# Machine-learning estimates for known or invented materials (not simulated directly)

We ran ML-r2SCAN+U shifted to the HSE06 gap on CoPdFe2O6 (Cmmm) and found that its long-wavelength birefringence is 0.155.

When monoclinic Bi2AsTe2 (C2/m) is calculated with ML-r2SCAN+D4, the net magnetic moment μ is 0.000 μB/atom.

We ran ML-DFT (r2SCAN) on AgLuO2 (R-3m) and found that its atomic volume is 15.6 Å³ per atom.

We ran ML-DFT (r2SCAN) on tetragonal Ti2VRh (P4/mmm) and found that its mean-field estimate of the ordering temperature is 601 K.

We ran ML-r2SCAN+rVV10 on tetragonal Ra2CuAlO (P4/mmm) and found that its resistivity–mean free path product along the worst axis is 69 ×10⁻¹⁶ Ω m².

When tetragonal Mo2MnSi2 (P4/mbm) is calculated with ML-DFT (r2SCAN), the resistivity–mean free path product along the best axis is 19.1 ×10⁻¹⁶ Ω m².

When N-terminated diamond(001) covered by TiAl2 is calculated with ML-r2SCAN with HSE06 band edges (remark: this method failed a lab check), the EF − Ev at the interface is 2.01 eV.

We ran ML-r2SCAN+rVV10 on tetragonal KSn11Ga20 (P4/mmm) and found that its total density of states (TDOS) at EF is 0.328 per eV per atom.

We ran ML-DFT (r2SCAN) on orthorhombic Mg6GaSnPt4 (Cmmm) and found that its density of electronic states at εF is 0.285 per eV per atom.

We ran ML-DFT (r2SCAN) on triclinic BaYAlHfO6 (P-1) and found that its atomic volume is 12.4 Å³ per atom.

When fluorite calcium fluoride (111)/rhombohedral Sb2Te2Se(0001) is calculated with ML-r2SCAN+rVV10, the shortest interatomic distance across the interface is 3.29 Å.

When orthorhombic VCdNi2F10 (Cmm2) is calculated with ML-r2SCAN+U, the highest LO phonon frequency at Γ is 688 1/cm.

When tetragonal SrC2 (I4/mmm) is calculated with ML-DFT (r2SCAN), the polaron binding energy for electrons is 101 meV.

When orthorhombic La3Ga4Au4 (Immm) is calculated with ML-DFT (r2SCAN), the real relative permittivity (n² − k²) at 633 nm is -3.3.

We ran ML-r2SCAN with HSE06 band edges on beryllium telluride (001) covered by WIr3 (remark: this method failed a lab check) and found that its EF − Ev at the interface is 0.36 eV.

We ran ML-r2SCAN+rVV10 on cubic NaLaCl4 (I-43m) and found that its estimated direct gap Eg,dir with spin-orbit coupling included is 4.51 eV.